Estimated by a model fitted to DFT

ML-estimated r²SCAN+rVV10 predicts that a Ti3AlC(100)/Ho(10-10) junction has a separation work of 2.71 J/m2.
ML-estimated r²SCAN+rVV10 predicts that a TiN(100)/VNi3(001) junction has a separation work of 3.16 J/m2.
ML-estimated r²SCAN+rVV10 gives a PrMg(100)/Cu2S(101) junction (remark: this method failed a lab check: work of separation) a separation work of 2.43 J/m2.
ML-estimated r²SCAN+rVV10 predicts that a Hf2S(0001)/ScAl3(111) junction has a separation work of 3.2 J/m2.